Surrogate-model predictions

LiGa (111) [Fd-3m]/CoPt (001) [P4/mmm] interface / estimated r2SCAN+rVV10 / work of separation 3.27 J/m²
Cr5B3 (101) [I4/mcm]/Nb2C (100) [Pnma] interface / estimated r2SCAN+rVV10 / work of separation 5.29 J/m²
ScGe (001) [Cmcm]/CaCO3 (10-14) [R-3c] interface / estimated r2SCAN+rVV10 (remark: this method failed a lab check: work of separation) / work of separation 1.17 J/m²
LaCuO3 (10-14) [R-3c]/BiI3 (01-12) [R-3] interface / estimated r2SCAN+rVV10 (remark: this method failed a lab check: work of separation) / work of separation 0.4 J/m²